# Estimates from a network trained on simulations for known or invented materials

* Ga4SiSb2Se (space group I-42m): ML-r²SCAN+rVV10 predicted volume deformation potential of the minimum direct band gap -5.25 eV
* lithium lanthanum osmium oxide LiLa2OsO6 (space group P21/c, monoclinic): ML-r2SCAN meta-GGA Poisson's ratio 0.287
* CaGeO6SrTi (space group Pc, monoclinic): ML-r2SCAN meta-GGA highest zone-center longitudinal optical phonon frequency 807 cm^-1
* Sb11H11FO5Zn (space group P-1): ML-r²SCAN+rVV10 shifted to the HSE06 gap refractive index at a wavelength of 589 nm 2.87
* AgBi6H7OPb2 (space group P21/c, monoclinic): ML-r²SCAN+rVV10 slope of Eg versus pressure -122 meV/GPa
* SiO2(001) (I-42d) on a monoclinic Li3TaO4(001) substrate: ML-r²SCAN+rVV10 with HSE06 band edges ΔEc (film relative to the substrate) 0.28 eV
* C18Cl4F36N8O6Pt (space group P-1, triclinic): ML-r²SCAN with spin–orbit coupling valence-band spin splitting 0.00 meV
* ScNbPt2Sn2 intermetallic (space group Pmn21, orthorhombic): ML-r2SCAN meta-GGA E 171 GPa